Neural-network predictions for materials that may not exist

ML-r2SCAN run on La2MnCu4Ir2Pt8 in P4mm finished: largest atom-resolved magnetic moment = 4.1 μB
ML-r2SCAN+rVV10 run on B3 Gd1 O6 in Ia-3, No. 206 finished: largest atom-resolved magnetic moment = 7.0 μB